# Values estimated by a neural network for known or invented materials (not first-principles results)

- Dy2SnBr2 in P-3m1: ML-r²SCAN+rVV10 (remark: 4f levels left out) predicted bandgap 0.0 eV
- AlWSe₄ in Cmmm, aluminum vacancy migration, ion charge: 3, path: the easiest: ML-r²SCAN+U on a learned potential's paths migration energy barrier 1.2 eV
- a-SiO₂/a-HfO₂ heterostructure with a ternary oxide interlayer of 50 cation% Al and 50 cation% B: ML-r2SCAN (remark: a learned potential made the glass; this method failed a lab check; the HfO2 is largely crystalline) Vt shift 0.03 V
- PdGa₅ on InP (100): ML-r²SCAN with HSE06 band edges (remark: this method failed a lab check) electron barrier height 0.4 eV
- Ir2PtZn4 in Cmmm: ML-PBEsol formation energy per atom -0.2 eV atom⁻¹
- Pb2Al2S5 in C2/m, (201) surface: ML-r2SCAN ionization potential (IP) 5.7 eV
- interface of Ga₀.₁₈₇₅Al₀.₈₁₂₅P with Al₀.₈₁₂₅Ga₀.₁₈₇₅As₀.₃₇₅P₀.₆₂₅, coherently strained to (001)-oriented GaAs: ML-HSE06 + SOC (remark: this method failed a lab check) valence-band offset (Al₀.₈₁₂₅Ga₀.₁₈₇₅P minus Al₀.₈₁₂₅Ga₀.₁₈₇₅As₀.₃₇₅P₀.₆₂₅) -0.1 eV
- amorphous Ni33Ge14Te44Se9: ML-HSE06 (remark: a learned potential made the glass) predicted bandgap energy with band tails omitted 1.8 eV
- gold, dilute-limit Si incorporation: ML-r2SCAN enthalpy of solution from the pure element 1.0 eV
- CaMg₂MnF₈ in P1̄: ML-r²SCAN+U+rVV10 predicted bandgap 4.6 eV
- a-Ta₁₉.₉Al₉.₅Zr₂.₂O₆₈.₄: ML-r²SCAN+rVV10 (remark: a learned potential made the glass) per-atom formation energy -3.1 eV atom⁻¹
- a-SiO₂/a-HfO₂ heterostructure with a ternary oxide interlayer of 75 cation% Li and 25 cation% Ge: ML-r2SCAN (remark: a learned potential made the glass; this method failed a lab check; the HfO2 is largely crystalline) Vt shift -0.71 V